Calculated results with some random noise added

[approximate HSE06] HfO2 in Pca21, nearest-neighbour configuration of a vacancy on the O sublattice and Si on the Hf sublattice: energy lowering upon pairing, Si_Hf(-1) + v_O(0) → Si_Hf–v_O(-1) = 0.87 eV